Predictions of a model fitted to DFT for real and hypothetical materials

cadmium platinum oxide Cd$_4$PtO$_6$ (space group R-3c), $\mathrm{O_{i}}$ center / ML-HSE06 (remark: further charges may be stable) / E(+/0) - E$_{VBM}$ 0.60 eV